Values estimated by a neural network:

Ni4CrC4 in C2/m was studied in ML-PBEsol, where its resistivity at 300 K equals 41.8 μΩ cm.